Machine-learning estimates (not calculations).

Task: estimate the ML-r2SCAN result for HfNb2Sb3 in P4/nmm.
Answer: cohesive energy 4.9 eV/atom

Task: estimate the ML-r2SCAN result for monoclinic Os3AgBa4O12 in C2/m.
Answer: cohesive energy 5.5 eV/atom

Q: What does ML-r2SCAN+rVV10 give for monoclinic BaAs14SeS12 in P21/c?
A: The cohesive energy is 3.3 eV/atom.

Q: What does ML-r2SCAN give for orthorhombic Sc6In2PPdPb in Amm2?
A: The cohesive energy is 4.3 eV/atom.

Q: What does ML-r2SCAN give for rhombohedral Sn18Co30ScSi5 in R-3m?
A: The cohesive energy is 4.2 eV/atom.

Task: estimate the ML-r2SCAN+rVV10 result for CaAl2Bi2 in P63/mmc.
Answer: cohesive energy 3.3 eV/atom

Q: What does ML-r2SCAN give for WV3Cr4 in Pmmm?
A: The cohesive energy is 4.4 eV/atom.

Task: estimate the ML-r2SCAN+rVV10 result for orthorhombic AgK2Sb in Cmcm.
Answer: cohesive energy 2.4 eV/atom

Q: What does ML-r2SCAN give for KLa6Ga3Si6Ru2 in Imm2?
A: The cohesive energy is 4.8 eV/atom.

Task: estimate the ML-r2SCAN result for orthorhombic CrSrLi2N3 in Pbca.
Answer: cohesive energy 4.1 eV/atom

Q: What does ML-r2SCAN give for tetragonal Co2Y5Te in I4/mcm?
A: The cohesive energy is 4.5 eV/atom.

Q: What does ML-r2SCAN give for hexagonal Ag15Nb6Sc4Zr9Hf6 in P63/mcm?
A: The cohesive energy is 4.8 eV/atom.

Task: estimate the ML-r2SCAN+rVV10 result for monoclinic ZnAlSe5 in P21/c.
Answer: cohesive energy 3.2 eV/atom

Q: What does ML-r2SCAN+rVV10 give for rhombohedral Tl2SiTeO6 in R3?
A: The cohesive energy is 4.6 eV/atom.

Q: What does ML-r2SCAN give for hexagonal NbP8 in P6/mmm?
A: The cohesive energy is 3.9 eV/atom.

Q: What does ML-r2SCAN+rVV10 give for tetragonal Ta2Dy6AsTe3 in I4mm?
A: The cohesive energy is 5.5 eV/atom.

Q: What does ML-r2SCAN+rVV10 give for Co2CuPdSe4 in Cmmm?
A: The cohesive energy is 3.9 eV/atom.

Task: estimate the ML-r2SCAN result for triclinic NdScSiPdO6 in P-1.
Answer: cohesive energy 6.3 eV/atom

Task: estimate the ML-r2SCAN+rVV10 result for monoclinic YTbK2S4 in P2/m.
Answer: cohesive energy 5.1 eV/atom

Q: What does ML-r2SCAN give for orthorhombic AuNb3I in Cmcm?
A: The cohesive energy is 5.1 eV/atom.

Q: What does ML-r2SCAN+rVV10 give for tetragonal Y2CdPo4 in I-4?
A: The cohesive energy is 3.7 eV/atom.

Task: estimate the ML-r2SCAN result for orthorhombic Al2Si in Pnma.
Answer: cohesive energy 3.8 eV/atom

Q: What does ML-r2SCAN give for monoclinic IrBaAs2 in P21/m?
A: The cohesive energy is 4.6 eV/atom.

Q: What does ML-r2SCAN give for triclinic PtNb8Ta7B16 in P-1?
A: The cohesive energy is 7.5 eV/atom.

Task: estimate the ML-r2SCAN result for triclinic AlTlS3O8 in P-1.
Answer: cohesive energy 4.5 eV/atom

Q: What does ML-r2SCAN give for rhombohedral ZrZn8Au6 in R-3?
A: The cohesive energy is 2.8 eV/atom.

Q: What does ML-r2SCAN+rVV10 give for Li2WS4 in I-42m?
A: The cohesive energy is 4.3 eV/atom.

Task: estimate the ML-r2SCAN result for cubic PbHgNi6F16 in Pm-3m.
Answer: cohesive energy 4.0 eV/atom

Task: estimate the ML-r2SCAN result for Ca(PF6)Cl in R3m.
Answer: cohesive energy 4.5 eV/atom

Task: estimate the ML-r2SCAN result for YSn11 in I41/amd.
Answer: cohesive energy 3.4 eV/atom

Task: estimate the ML-r2SCAN result for RuFeSn in Pnma.
Answer: cohesive energy 4.7 eV/atom

Q: What does ML-r2SCAN+rVV10 give for monoclinic RuTi2Se6 in C2/m?
A: The cohesive energy is 4.6 eV/atom.